ML-r2SCAN predicts that RaFe₂Al₉ (P6/mmm) has a Poisson's ratio of 0.21.
ML-r2SCAN gives Al₄Si (R-3m) a Poisson's ratio of 0.35.
ML-r2SCAN predicts that Y3Ni2Si9 (Immm) has a Poisson's ratio of 0.22.
ML-r2SCAN predicts that Ba₇S₈ (Fm-3m) has a Poisson's ratio of 0.29.
ML-r2SCAN gives V₁₂Zn₃Al (P4/mmm) a Poisson's ratio of 0.29.
ML-r2SCAN+rVV10 predicts that Tb₄GaCaTe₂ (P2/m) has a Poisson's ratio of 0.26.
ML-r2SCAN predicts that Mg5Cu4Ir (P4/mmm) has a Poisson's ratio of 0.29.
ML-r2SCAN predicts that CuAsCrS₄ (Imma) has a Poisson's ratio of 0.29.
ML-r2SCAN gives ScAu₇Zn₅ (Imm2) a Poisson's ratio of 0.41.
ML-r2SCAN predicts that WPt8 (I4/mmm) has a Poisson's ratio of 0.36.
ML-r2SCAN gives La₄YNi₂Ge₆Pt₁₂ (Pm) a Poisson's ratio of 0.35.
ML-r2SCAN+rVV10 gives Ag₂HgPbSe₄S₂ (P-1) a Poisson's ratio of 0.34.
ML-r2SCAN gives Ba₂Ni₃MnGa₄ (P-4m2) a Poisson's ratio of 0.34.
ML-r2SCAN+rVV10 predicts that CsRbTl₂Te₂ (P-3m1) has a Poisson's ratio of 0.27.
ML-r2SCAN+U gives AlVO(PO₄)₂ (P-1) a Poisson's ratio of 0.18.
ML-r2SCAN+U gives MnFeWO6 (P-1) a Poisson's ratio of 0.30.
ML-r2SCAN predicts that RhPtGa (Pnma) has a Poisson's ratio of 0.35.
ML-r2SCAN predicts that HfIr₄Sn₆ (I-42m) has a Poisson's ratio of 0.33.
ML-r2SCAN gives MgTl₃Se₃ (R-3) a Poisson's ratio of 0.30.
ML-r2SCAN predicts that Al₇In₁₀NiRh₁₈ (P-31m) has a Poisson's ratio of 0.32.
ML-r2SCAN gives Te2Mn11O24 (P1) a Poisson's ratio of 0.29.
ML-r2SCAN+rVV10 predicts that Zr₇Sn₇GePb₃S₁₄ (Cmmm) has a Poisson's ratio of 0.29.
ML-r2SCAN predicts that Ta12WO33 (C2) has a Poisson's ratio of 0.32.
ML-r2SCAN gives Zr₂Pd₉Ni (P4/mmm) a Poisson's ratio of 0.32.
ML-r2SCAN gives Zr6GaIn (P4/mmm) a Poisson's ratio of 0.27.
ML-r2SCAN predicts that Yb₃Ge₈ (P-1) has a Poisson's ratio of 0.24.
ML-r2SCAN gives ZnPt₈P₄ (I4/m) a Poisson's ratio of 0.39.
ML-r2SCAN+U gives Mn4Ta2O9 (P-3c1) a Poisson's ratio of 0.34.
ML-r2SCAN gives Ta₃W₂Th (P4/mmm) a Poisson's ratio of 0.35.
ML-r2SCAN gives RhPd₃As (P4/nmm) a Poisson's ratio of 0.36.
ML-r2SCAN predicts that Ca4Ta3Nb9Ga4 (P-3m1) has a Poisson's ratio of 0.30.
ML-r2SCAN gives ZrSi₄ (P4/mbm) a Poisson's ratio of 0.27.